Surrogate-model predictions

SnO2 (space group P42/mnm), Lu_i migration, rutile, triply positive
functional: ML-predicted hybrid DFT (HSE06)
migration barrier: 1.14 eV

TiO2 (space group P42/mnm), Ni_i migration, rutile, triply positive
functional: estimated DFT (r2SCAN)
migration barrier: 1.24 eV

cubic GaAs, Y_Ga–C_As pair
functional: ML-predicted hybrid DFT (HSE06)
binding energy (positive if they attract) (C_As(-1) + Y_Ga(0) → C_As–Y_Ga(-1)): 0.31 eV

wurtzite ZnO (space group P63mc), K on Zn's site next to Se on O's site
functional: ML-predicted hybrid DFT (HSE06)
binding energy (positive if they attract) (K_Zn(+1) + Se_O(+2) → K_Zn–Se_O(+3)): 2.62 eV

zinc-blende AlAs (space group F-43m), P on Al's site next to Re on Al's site
functional: surrogate hybrid DFT (HSE06)
remark: shallow levels aren't counted
transition level above valence band (+2/+1): 0.96 eV

monoclinic HfO2, K_i–Re_Hf pair
functional: ML-predicted hybrid DFT (HSE06)
binding energy (positive if they attract) (Re_Hf(-2) + K_i(0) → Re_Hf–K_i(-2)): 1.24 eV

rock-salt MgO, Sb_Mg–N_O pair
functional: ML-hybrid DFT (HSE06)
binding energy (positive if they attract) (N_O(-1) + Sb_Mg(+2) → N_O–Sb_Mg(+1)): 2.16 eV

SiC (space group P63mc), Mo_i migration, 4H, triply positive
functional: estimated hybrid DFT (HSE06)
migration barrier: 2.66 eV

Si (space group Fd-3m), Zr_i migration, diamond-cubic, doubly positive
functional: estimated DFT (r2SCAN)
migration barrier: 1.83 eV

bixbyite In2O3 (space group Ia-3), Ga on In's site next to interstitial Mn
functional: estimated hybrid DFT (HSE06)
remark: shallow levels aren't counted
transition level above valence band (+3/+2): 1.39 eV

alpha-quartz SiO2 (space group P3221), Ge on Si's site next to P on Si's site
functional: ML-estimated hybrid DFT (HSE06)
binding energy (positive if they attract) (Ge_Si(0) + P_Si(+1) → Ge_Si–P_Si(+1)): 0.09 eV

bixbyite Sc2O3, P_Sc–Ag_Sc pair
functional: estimated hybrid DFT (HSE06)
binding energy (positive if they attract) (Ag_Sc(-2) + P_Sc(+2) → Ag_Sc–P_Sc(0)): 1.47 eV

beta-Ga2O3 (space group C2/m), K_i–C_O pair
functional: surrogate hybrid DFT (HSE06)
remark: shallow levels aren't counted
transition level above valence band (+5/+3): 1.87 eV

GaSb (space group F-43m), Mn_i migration, zinc-blende, singly positive
functional: estimated hybrid DFT (HSE06)
migration barrier: 0.37 eV

ZrHfO4 (space group Pc), W_Hf–K_Hf pair, ordered alloy
functional: ML-estimated hybrid DFT (HSE06)
binding energy (positive if they attract) (Fermi level at the conduction band's bottom): -1.19 eV

α-quartz GeO2 (space group P3121), Zn on Ge's site next to interstitial Li
functional: ML-predicted hybrid DFT (HSE06)
binding energy (positive if they attract) (between neutral defects): 4.85 eV